This document contains no calculations or measurements, only machine-learned estimates of what each named method would give. Some random noise has been added.

With ML-HSE06, the neutral-pair binding energy (positive when the pair is more stable than its separate neutral parts) for the first-neighbour pair formed by one Se atom in place of a host N atom and one Cr atom in an interstitial position in cubic BN is 0.04 eV.
The predicted binding energy for an interstitial O atom adjacent to an extra Ag atom between lattice sites in InP (F-43m) (remark: all defects neutral), using ML-HSE06, is 0.55 eV.
Turning to La2O3 with the Pt_i defect sitting right next to the N-on-O substitution, the ML-HSE06 neutral-pair binding energy (positive when the pair is more stable than its separate neutral parts) amounts to 3.4 eV.
In this work, the binding energy (drop in energy from two distant neutral defects to one neutral pair) for a vacancy left by a missing Si atom directly beside the Mn-on-Hf substitution in HfSiO4 at the ML-HSE06 level is 2.5 eV.
Question: For a single Li interstitial adjacent to As substituting for N in β-Si3N4, what is the defect binding energy (pair and separate parts all uncharged, positive means bound) in ML-HSE06? Answer: about 0.8 eV.
For the binding energy of zinc-blende ZnSe with a single Mo atom replacing Zn sitting right next to a single Bi atom replacing Se (remark: all defects neutral), ML-HSE06 yields 2.4 eV.
Our ML-HSE06 estimate of the neutral complex binding energy for the nearest-neighbour configuration of a single F atom replacing C and Se occupying one C site in SiC (P63mc) is 2.0 eV.
Evaluating the neutral-pair binding energy (positive when the pair is more stable than its separate neutral parts) for the In-on-Ti substitution directly beside an extra Pd atom between lattice sites in TiO2 (P42/mnm) with ML-HSE06 gives about 3.54 eV.
For a pair of adjacent defects in monolayer WS2 comprising an added Mo atom on top of the layer and substitutional Sb on the S site (remark: all defects neutral), we find the ML-HSE06 pair binding energy to be 1.6 eV.
The ML-HSE06 result for the defect-pair binding energy of a pair of adjacent defects in zinc-blende InP comprising the Au_i defect and an extra O atom between lattice sites (remark: all defects neutral) is 1.3 eV.
In the ML-HSE06 description of a defect pair in anatase TiO2 with an extra N atom between lattice sites next to the Ag_i defect, the defect binding energy (pair and separate parts all uncharged, positive means bound) is 2.5 eV.
The value we adopt for the ML-HSE06 binding energy (neutral pair relative to its separate neutral parts, positive if bound) of S on the F sublattice and one Pt atom in an interstitial position on neighbouring sites in fluorite CaF2 is 7.31 eV.
As for a single Pd adatom with an empty W lattice site as its nearest neighbour in monolayer WSe2, the binding energy (neutral pair relative to its separate neutral parts, positive if bound) with ML-HSE06 comes out at 4.0 eV.
In the ML-HSE06 description of Bi substituting for Si immediately neighbouring the Al-on-Si substitution in Si3N4, the defect-pair binding energy (all species neutral, positive for attraction) is 4.88 eV.
Within the ML-HSE06 approximation, the binding energy (neutral pair relative to its separate neutral parts, positive if bound) for a single C atom replacing O and an interstitial O atom side by side in MgO (Fm-3m) takes the value 3.1 eV.
